# A fitted model's guesses for known or invented materials (not calculations)

melt-quenched amorphous P2O5-doped ZnO (23.5 mol% P2O5) | ML-r2SCAN+rVV10 (remark: a learned potential made the glass) | formation energy -2.11 eV/atom
amorphous Ta72Mo18La10 oxide | ML-r2SCAN+rVV10 (remark: a learned potential made the glass) | formation energy -2.98 eV/atom
amorphous Se58Mg23Zr19 oxynitride with 47% N | ML-r2SCAN+rVV10 (remark: a learned potential made the glass) | formation energy -1.36 eV/atom
amorphous Ge49As26Zn25 oxide | ML-r2SCAN+rVV10 (remark: a learned potential made the glass) | formation energy -1.66 eV/atom
melt-quenched amorphous Y2O3-HfO2-SrO (33.3 mol% Y2O3 and 13.3 mol% SrO, balance HfO2) | ML-r2SCAN+rVV10 (remark: a learned potential made the glass) | formation energy -3.75 eV/atom
melt-quenched amorphous Se43Te37Ga20 | ML-r2SCAN+rVV10 (remark: a learned potential made the glass) | formation energy -0.24 eV/atom
amorphous Al38Te36Bi14Ge12 oxide | ML-r2SCAN+rVV10 (remark: a learned potential made the glass) | formation energy -1.95 eV/atom
amorphous Si75P17La8 oxide | ML-r2SCAN+rVV10 (remark: a learned potential made the glass) | formation energy -2.91 eV/atom
amorphous Ge49Sb6Se25S20 | ML-r2SCAN+rVV10 (remark: a learned potential made the glass) | formation energy -0.10 eV/atom
melt-quenched amorphous Ti77Mo13N5Cu5 | ML-r²SCAN (remark: a learned potential made the glass) | formation energy -0.07 eV/atom
amorphous Ta90La10 oxynitride with 41% N | ML-r2SCAN+rVV10 (remark: a learned potential made the glass) | formation energy -2.37 eV/atom
melt-quenched amorphous B2O3-SnO2-SiO2 (26.2 mol% SiO2 and 25 mol% B2O3, balance SnO2) | ML-r2SCAN+rVV10 (remark: a learned potential made the glass) | formation energy -2.23 eV/atom
melt-quenched amorphous Si52As25Ge23 | ML-r2SCAN+rVV10 (remark: a learned potential made the glass) | formation energy 0.10 eV/atom
melt-quenched amorphous B2O3-doped Ta2O5 (12 mol% B2O3) | ML-r2SCAN+rVV10 (remark: a learned potential made the glass) | formation energy -2.96 eV/atom
melt-quenched amorphous C50Si26H17Co7 (density 2.221 g/cm³) | ML-r2SCAN+rVV10 (remark: a learned potential made the glass) | formation energy 0.28 eV/atom
melt-quenched amorphous ZnO-In2O3-Ga2O3-Al2O3 (20 mol% In2O3, 8.7 mol% Ga2O3 and 4.7 mol% Al2O3, balance ZnO) | ML-r2SCAN+rVV10 (remark: a learned potential made the glass) | formation energy -1.81 eV/atom